Approximate values from a learned model for possibly hypothetical materials:

## B10Br12 (0001) surface (P6_3mc)
ML-r2SCAN+rVV10 results
valence band maximum below the vacuum level: 6.40 eV

## Cs2MgI2Br2 (112) surface (Fmm2)
ML-DFT (r2SCAN) results
valence band maximum below the vacuum level: 5.91 eV

## Hf2O(NO4)2 (Cmce), (100) surface
ML-DFT (r2SCAN) results
valence band maximum below the vacuum level: 8.11 eV

## Cs2Li3Hf3IrO12 (P2), (012) surface
ML-DFT (r2SCAN) results
valence band maximum below the vacuum level: 4.51 eV